Estimates for ideal, clean interfaces

{"formula": "hexagonal Ru(0001) on a monoclinic Pd5B2(201) substrate", "xc": "ML-predicted r2SCAN+rVV10", "work of separation [J/m²]": 3.8}
{"formula": "tetragonal BaMoO4(101) on an orthorhombic GeS(001) substrate", "xc": "ML-predicted r2SCAN+rVV10", "work of separation [J/m²]": 0.3}